Estimates for ideal, clean interfaces

* Rh (111)/Cu3Au (111) interface: ML-r2SCAN+rVV10 work per unit area to separate the interface into two free surfaces 4.09 J/m²
* IrGe4 (0001)/Mg2Sn (111) interface: ML-r2SCAN+rVV10 (remark: this method failed a lab check: work of separation) work per unit area to separate the interface into two free surfaces 1.34 J/m²
* PaIr3 (110)/rhombohedral BaTiO3 (11-20) interface: ML-r2SCAN+rVV10 (remark: this method failed a lab check: work of separation) work per unit area to separate the interface into two free surfaces 2.38 J/m²
* ScSb (100)/monoclinic Ga2O3 (100) interface: ML-r2SCAN+rVV10 (remark: this method failed a lab check: work of separation) work per unit area to separate the interface into two free surfaces 0.56 J/m²
* Ti2AlC (0001)/BaF2 (111) interface: ML-r2SCAN+rVV10 (remark: this method failed a lab check: work of separation) work per unit area to separate the interface into two free surfaces 1.17 J/m²
* Ru5Si3 (010)/K (100) interface: ML-r2SCAN+rVV10 work per unit area to separate the interface into two free surfaces 1.28 J/m²
* Pd (100)/LuPd (110) interface: ML-r2SCAN+rVV10 work per unit area to separate the interface into two free surfaces 4.46 J/m²
* K (110)/Nb3Te (110) interface: ML-r2SCAN+rVV10 work per unit area to separate the interface into two free surfaces 0.88 J/m²
* I4/mmm TiAl3(112) on P21/c LaTaO4(100): ML-r2SCAN+rVV10 (remark: this method failed a lab check: work of separation) work per unit area to separate the interface into two free surfaces 1 J/m²
* BaTe3 (001)/SiO2 (001) (P41212) interface: ML-r2SCAN+rVV10 work per unit area to separate the interface into two free surfaces 1.42 J/m²
* LaMg (100)/BaNb4O6 (100) interface: ML-r2SCAN+rVV10 work per unit area to separate the interface into two free surfaces 2.03 J/m²
* R-3m NiCl2(0001) on P41212 TeO2(110): ML-r2SCAN+rVV10 work per unit area to separate the interface into two free surfaces 0.19 J/m²